Formula & Symmetry & System & Functional & Remark & Result \\
\hline
Hg$_3$ZnBe$_3$CaS$_8$ & P2$_1$ & $\mathrm{Pr_{Be}}$, under the most favorable growth conditions for the defect & ML-r2SCAN with HSE06 band edges & further charges may be stable & formation energy (E$_F$ = E$_g$/2) 1.40 eV \\
Be3W on amorphous ZrO2 & - & - & ML-r2SCAN meta-GGA & a learned potential made the glass; this method failed a lab check & Φ$_m$,eff 3.82 eV \\
OsFeCa$_2$O$_6$ & C222$_1$ & 300 K & ML-r2SCAN+U & - & k$_L$ (no isotope scattering) 4.2 W m⁻¹ K⁻¹ \\
Ir(111)/ζ-Fe2N-structured V$_2$C(110) & - & - & ML-r2SCAN+rVV10 & this method failed a lab check & interfacial cleavage energy 5.04 J/m2 \\
amorphous Zn58B31Zr11 oxide & - & - & ML-r2SCAN+rVV10 & a learned potential made the glass & ΔE$_{form}$ -2.20 eV atom⁻¹ \\
K(110) on LiCl(110) (rock salt structure) & - & - & ML-r2SCAN+rVV10 & this method failed a lab check & interfacial cleavage energy 0.19 J/m2 \\
YAgC$_2$O$_6$ & C2/c & - & ML-HSE06 hybrid DFT & - & predicted energy gap 4.96 eV \\
amorphous 91.3HfO$_2$·8.7Sc$_2$O$_3$ & - & - & ML-r2SCAN+rVV10 & a learned potential made the glass & ΔE$_{form}$ -3.75 eV atom⁻¹ \\
film of Au$_3$Pd on HfO$_2$ & - & - & ML-r2SCAN meta-GGA & a learned potential made the glass; this method failed a lab check & Φ$_m$,eff 4.98 eV \\
Ge & Fd-3m & interstitial Na & an ML model of the study of a defect (r2SCAN, against HSE06's band edges) & further charges may be stable & defect formation energy for a midgap Fermi level, minimized over the allowed atomic chemical potentials 1.52 eV \\
amorphous Ge$_{14}$As$_9$Te$_{17}$Se$_{60}$ & - & - & ML-r2SCAN meta-GGA & a learned potential made the glass & DC dielectric constant 11.6 \\
Nb$_2$LaO$_6$ & P4$_2$/mnm & - & ML-PBEsol+U & - & clamped-ion dielectric permittivity ε(∞) 6.67 \\
Co₂UI₃Br₄ & R-3c, No. 167 & - & ML-HSE06+D3 & - & predicted energy gap 2.61 eV \\
amorphous Ni$_{46}$Fe$_{41}$B$_{13}$ & - & - & ML-r2SCAN meta-GGA & a learned potential made the glass & gravimetric density 8.05 g/cm3 \\
TaTiC & Pnma & - & ML-r2SCAN meta-GGA & - & predicted energy gap 0.00 eV \\
LiAlGe2P4 & I-4 & - & ML-r2SCANh & - & low-frequency dielectric constant 10.5 \\
amorphous Sc$_{0.53}$Si$_{0.47}$O$_{1.608}$N$_{0.085}$ & - & - & ML-r2SCAN meta-GGA & a learned potential made the glass & predicted E$_g$ including tail states 3.79 eV \\
Ga$_2$CaSi$_2$As$_2$ & P$\bar{3}$m1 & - & ML-HSE06 hybrid DFT & - & predicted energy gap 0.66 eV \\
Pt(111)/N-terminated antiperovskite-structured Ti$_3$AlN(111) & - & - & ML-r2SCAN+rVV10 & this method failed a lab check & interfacial cleavage energy 4.61 J/m2 \\
amorphous W$_{94}$H$_6$ (2.230 g/cm3) & - & - & ML-r2SCAN meta-GGA & a learned potential made the glass & DC dielectric constant 16.8 \\
(Dy,Tc)O$_x$-inserted amorphous SiO$_2$/HfO$_2$ (inserted cations: 75% Dy, 25% Tc) & - & - & ML-r2SCAN meta-GGA & a learned potential made the glass; this method failed a lab check; the HfO2 is largely crystalline & V$_t$ shift -0.334 V \\
amorphous 78.8SiO$_2$·18.8Ta$_2$O$_5$·2.4Y$_2$O$_3$ & - & - & an ML model of a learned potential & - & specific mass 3.81 g/cm3 \\
IrMg & Pm$\bar{3}$m & - & ML-r2SCAN meta-GGA & - & intrinsic resistivity at 300 K 4.7 micro-ohm cm \\
cubic AlAs(110) with a cubic Mg$_2$Ge(111) overlayer & - & - & ML-r2SCAN+rVV10 & this method failed a lab check & work of separation (WoS) 0.70 J/m2 \\
TaHfLuN$_4$ & Pnma & - & ML-r2SCAN, quasi-harmonic to first order & - & r²SCAN orientation-averaged coefficient of linear thermal expansion at 300 K 6.7 ×10⁻⁶ K⁻¹ \\
Pb$_5$Sn$_6$TiO$_{20}$ & I4mm & lead vacancy diffusion, ion charge: 2, path: the easiest & ML-r2SCAN on a learned potential's paths & - & activation barrier for hopping 3.05 eV \\
Rb$_2$Ge$_3$O$_8$ & P$\bar{1}$ & - & ML-HSE06 hybrid DFT & without LO-TO splitting & top zone-centre optical mode 960 cm⁻¹ \\
SnNbF$_7$ & P1 & - & ML-r2SCAN and r2SCAN+rVV10 & - & low-frequency dielectric constant 21.5 \\
Sc$_5$Si$_3$ on top of CdSe(000$\bar{1}$) & - & - & ML-r2SCAN meta-GGA & - & interfacial energy -1.21 J/m2 \\
Si$_{0.0625}$Ge$_{0.875}$Sn$_{0.0625}$/Sn$_{0.09375}$Si$_{0.90625}$ heterostructure (substrate: Si$_{0.25}$Ge$_{0.75}$(001)) & - & - & ML-HSE06 + spin-orbit coupling & this method failed a lab check & band offset CBM(Si$_{0.90625}$Sn$_{0.09375}$) − CBM(Si$_{0.0625}$Ge$_{0.875}$Sn$_{0.0625}$) -0.51 eV \\
SrSn$_{0.25}$Zr$_{0.75}$O$_3$/SrZrO$_3$ heterostructure (substrate: SrTiO$_3$(001)) & - & - & an ML model of a dielectric-dependent hybrid + spin-orbit coupling & this method failed a lab check & band offset CBM(SrZrO$_3$) − CBM(SrZr$_{0.75}$Sn$_{0.25}$O$_3$) -0.42 eV \\
Al$_5$NbYSi & P4/mmm & - & ML-r2SCAN meta-GGA & - & K$_0$ 105 GPa \\